Y3CP (C2/m), (20-1) surface; ML-r2SCAN; electron work function: 3.70 eV
FeSr2Au (I4/mmm), (112) surface; ML-r2SCAN; electron work function: 2.59 eV
(2 0 1) orthorhombic Zr<sub>5</sub>Co<sub>4</sub> surface (Cmce); ML-r2SCAN; electron work function: 3.73 eV
(2 0 1) orthorhombic TaCoSi surface (Pnma); ML-r2SCAN; electron work function: 4.44 eV
(10-14) rhombohedral SrCdAlSb<sub>2</sub> surface (R-3m); ML-r2SCAN+rVV10; electron work function: 3.72 eV
Y3FeSn3 (C2/m), (010) surface; ML-r2SCAN; electron work function: 3.86 eV
(3 3 2) tetragonal Hf<sub>4</sub>MnCu surface (I422); ML-r2SCAN; electron work function: 3.89 eV
(01-11) trigonal CsNi<sub>4</sub>SnO<sub>2</sub>W<sub>2</sub> surface (P-3m1); ML-r2SCAN; electron work function: 3.21 eV
Tb2CaGe2 (P4/mbm), (201) surface; ML-PBEsol; electron work function: 3.45 eV
Sm2GeP (Cmcm), (111) surface; ML-r2SCAN; electron work function: 3.44 eV
(1 1 0) cubic YIrSi surface (P2<sub>1</sub>3); ML-r2SCAN; electron work function: 3.16 eV
(1 3 0) orthorhombic NiZnGa<sub>2</sub> surface (Cmcm); ML-r2SCAN; electron work function: 4.40 eV
(2 0 -1) monoclinic Zr<sub>6</sub>Se<sub>2</sub>O surface (C2/m); ML-r2SCAN; electron work function: 3.70 eV
ScHfPSe (R3m), (01-18) surface; ML-r2SCAN; electron work function: 3.38 eV
Sr (Fm-3m), (331) surface; ML-r2SCAN+rVV10; electron work function: 2.66 eV
(1 0 0) tetragonal Nb<sub>4</sub>GaB surface (P4/mcc); ML-r2SCAN; electron work function: 4.17 eV